Estimated by a model fitted to DFT

Ti5Si4 (100) on a NbAs2 (001) substrate
functional: ML-predicted r²SCAN+rVV10
work of separation: 3.3 J/m²

Pb (111) on top of Nb2C (01−11)
functional: ML-predicted r²SCAN+rVV10
remark: this method has passed no lab check, and failed one on pairs that react
work of separation: 1.9 J/m²

Bi (0001) on a Fe3Al (111) substrate
functional: ML-predicted r²SCAN+rVV10
work of separation: 1.84 J/m²

Ce (001) on top of Li-terminated LiAlO2 (101)
functional: ML-predicted r²SCAN+rVV10
remark: this method failed a lab check: a work of adhesion's change between two substrates
work of separation: 1.05 J/m²

ScSb (100) on a Si3Ge (110) [diamond structure (100)] substrate
functional: ML-predicted r²SCAN+rVV10
remark: this method failed a lab check: work of separation
work of separation: 1.09 J/m²

In(101) on WO2(111) (tugarinovite structure)
functional: ML-predicted r²SCAN+rVV10
remark: this method has passed no lab check, and failed one on pairs that react
work of separation: 1 J/m²

NbAs (001) on a SiO2 (100) [P41212] substrate
functional: ML-predicted r²SCAN+rVV10
remark: this method failed a lab check: work of separation
work of separation: 3.26 J/m²

SiC (110) [F-43m] on a Sr3BiN (110) substrate
functional: ML-predicted r²SCAN+rVV10
work of separation: 1.51 J/m²

Pnma YF3(010) on Pnnm RuSb2(110)
functional: ML-predicted r²SCAN+rVV10
work of separation: 0.33 J/m²

FeAl6 (001) on a Sb (0001) substrate
functional: ML-predicted r²SCAN+rVV10
work of separation: 0.98 J/m²

P63/mmc Dy(0001) on Im-3m Cs(100)
functional: ML-predicted r²SCAN+rVV10
work of separation: 0.56 J/m²

RuO2 (100) on a VIr3 (110) substrate
functional: ML-predicted r²SCAN+rVV10
work of separation: 3.43 J/m²

Rh (111) on top of OsB2 (110)
functional: ML-predicted r²SCAN+rVV10
remark: this method has passed no lab check, and failed one on pairs that react
work of separation: 4.52 J/m²

YH2 (110) on an orthorhombic BiVO4 (010) substrate
functional: ML-predicted r²SCAN+rVV10
remark: this method failed a lab check: work of separation
work of separation: 1.89 J/m²

Cu (100) on a PtSi (101) substrate
functional: ML-predicted r²SCAN+rVV10
work of separation: 2.96 J/m²

Ta2C (10-10) on a LiC (101) substrate
functional: ML-predicted r²SCAN+rVV10
remark: this method failed a lab check: work of separation
work of separation: 2.31 J/m²

V6C5 (0001) on a ZnSiO3 (100) substrate
functional: ML-predicted r²SCAN+rVV10
remark: this method failed a lab check: work of separation
work of separation: 1.17 J/m²

TiB (210) on a NiB (010) substrate
functional: ML-predicted r²SCAN+rVV10
work of separation: 3.69 J/m²

Ca2SnO4 (010) on a GaP (110) substrate
functional: ML-predicted r²SCAN+rVV10
work of separation: 0.92 J/m²

YNi2 (100) on a LuMg (110) substrate
functional: ML-predicted r²SCAN+rVV10
work of separation: 2.91 J/m²

hexagonal La (0001) on a TaC (100) substrate
functional: ML-predicted r²SCAN+rVV10
work of separation: 2.45 J/m²

Cu3Au (110) on a SrO (100) substrate
functional: ML-predicted r²SCAN+rVV10
remark: this method failed a lab check: work of separation
work of separation: 1.41 J/m²

MgAu (100) on a Ti2N (110) substrate
functional: ML-predicted r²SCAN+rVV10
work of separation: 3.37 J/m²

CoSi2 (110) on a hexagonal NbN (10-11) substrate
functional: ML-predicted r²SCAN+rVV10
work of separation: 3.75 J/m²